Approximate values: calculated results with some random noise added.

The predicted metastable E(−/2−) - E<sub>VBM</sub> for a complex of substitutional Y on the Al site and substitutional Ga on the Al site (Y<sub>Al</sub>–Ga<sub>Al</sub>) in α-Al<sub>2</sub>O<sub>3</sub>, using approximate r²SCAN, is about 6.9 eV.
Going by approximate r²SCAN, the average segregation energy per defect for the S-doped Cu Σ13(320) GB (interstitial site 1) should be -1.15 eV.
Within approximate r²SCAN (Ansatz, unrelaxed, k points: 2), the energy change on segregation from the bulk for the Si/amorphous Ti<sub>0.50</sub>Si<sub>0.50</sub> interface (sample 14) with B in place of Si at site 3 of layer 1 (neighboring atoms: 4 Ti and 2 Si) comes to about -0.27 eV.
The unrelaxed W<sub>sep</sub> for a crystalline Ta<sub>3</sub>HfN<sub>4</sub> gate on amorphous ZrO<sub>2</sub> (remark: a learned potential made the glass), according to approximate r²SCAN, is about 1.3 J m-2.
We report the approximate HSE06 with spin–orbit coupling valence band discontinuity ΔE<sub>v</sub> (positive if higher in Mg<sub>0.375</sub>Cd<sub>0.1875</sub>Zn<sub>0.4375</sub>O) for the Mg<sub>0.375</sub>Cd<sub>0.1875</sub>Zn<sub>0.4375</sub>O–ZnO heterointerface (substrate: ZnO(10−10)) (remark: this method failed a lab check: barrier for holes) as -0.27 eV.
At the approximate r²SCAN+rVV10 level, the unrelaxed work of adhesion for Cd (10-10)/1L HfS<sub>2</sub> is 0.61 J m-2.
Turning to the GaAs–In<sub>0.375</sub>Al<sub>0.625</sub>As<sub>0.75</sub>P<sub>0.25</sub> heterointerface (substrate: Al<sub>0.9375</sub>Ga<sub>0.0625</sub>As(110)), the approximate HSE06 with spin–orbit coupling conduction band discontinuity ΔE<sub>c</sub> (positive if higher in In<sub>0.375</sub>Al<sub>0.625</sub>As<sub>0.75</sub>P<sub>0.25</sub>) amounts to 0.23 eV.
